These calculated values have been blurred a little, so none is exact

approximate HSE06 predicts that the H_i defect directly beside the H interstitial in diamond cubic Si has a binding energy (positive if they attract) (H_i(-1) + H_i(+1) → H_i–H_i(0)) of 2.31 eV.